Compound	Space group	Case	Theory	Remark	Result
a-Al-Nb-W-O (cation ratio Al:Nb:W = 52:33:15)	-	-	ML-r²SCAN+rVV10	a learned potential made the glass	mean nearest-neighbour bond distance 1.864 Å
tetragonal RuSb$_{2}$O$_{6}$	P4$_{2}$/mnm	-	ML-r2SCAN meta-GGA	-	energy of the lowest-lying plasmon 5.2 eV
orthorhombic P$_{2}$H$_{14}$C$_{14}$S	Cmc2$_{1}$	-	ML-r2SCAN meta-GGA	-	phonon free energy F$_{ph}$(600 K) 141 meV atom⁻¹
trigonal MgAl$_{2}$C$_{2}$(0001)/tetragonal ZnGeAs$_{2}$(100) junction, coincidence cell 2	-	-	ML-r²SCAN+rVV10	-	interfacial dipole energy -1.02 eV
monoclinic Zr(NbO$_{4}$)F	C2/c	at 300 K	ML-r2SCAN meta-GGA	-	wavenumber below which vibrational modes carry 50% of the heat current 80.2 1/cm
monoclinic Ta$_{2}$Co$_{2}$BiAs	Pm	-	ML-r2SCAN meta-GGA	-	average sound velocity 2.94 km s⁻¹
cubic Ni$_{3}$SnS$_{4}$	P$\bar{4}$3m	-	ML-r2SCAN meta-GGA	-	interband ε$_{2}$ averaged over 800–2500 nm 20.3
cubic NaSnI$_{2}$Cl	Pn$\bar{3}$m	-	ML-HSE06 hybrid DFT	-	estimated lowest direct energy gap with spin–orbit effects 1.28 eV